Throughout this document, values are a machine-learned model's estimates of what the named functional would produce, not calculations or measurements. Some random noise has been added.

As for Se on S's site next to interstitial Au in 2H-MoS2 (P63/mmc), the binding energy (positive if they attract) (between neutral defects) with ML-estimated DFT-HSE06 comes out at 0.1 eV.
The ML-estimated DFT-HSE06 binding energy (positive if they attract) (between neutral defects) for an Al_Si-Nb_i pair in diamond cubic silicon (Fd-3m) is 1.6 eV.
For an interface between NiP3 and Si(110) containing Pd at an interstitial site (remark: an idealized interface), the segregation energy (final minus initial energy as the dopant leaves the semiconductor interior for the best interface site) expected from ML-estimated DFT-r2SCAN is -1.42 eV.
At the ML-estimated DFT-HSE06 level, the E_bind (isolated defects minus complex) for neutral pair from neutral constituents for Bi incorporated on the Sb sublattice next to H incorporated on the Sb sublattice in zinc-blende GaSb is 0.26 eV.
We report the ML-estimated DFT-r2SCAN relaxed film-substrate work of separation for the Ag(111)/WSi2(001) interface with 1.2e15 atoms/cm² of N (remark: not checked against measurements) as 0.7 J/m^2.
ML-estimated DFT-r2SCAN bulk-to-interface transfer energy (dopant energy at the best interface site minus that in the semiconductor) for the ScSi/Si(111) heterointerface hosting the Mn interstitial (remark: an idealized interface): -1.8 eV.
